Estimated by a model fitted to DFT

Ir2Si(100) [Pnma] on a CoPt(001) [P4/mmm] substrate / ML-r2SCAN+rVV10 / W_sep: 5.03 J/m2
PrHg(111) [Pm-3m] on a ZrRu(110) [Pm-3m] substrate / ML-r2SCAN+rVV10 / W_sep: 2.63 J/m2
I41/amd Sn(110) on P-62m Pd2Si(10-10) / ML-r2SCAN+rVV10 / W_sep: 2.2 J/m2
FeNi3(110) [Pm-3m] on a Ba3SiO5(001) [I4/mcm] substrate / ML-r2SCAN+rVV10 (remark: this method failed a lab check: work of separation) / W_sep: 1.25 J/m2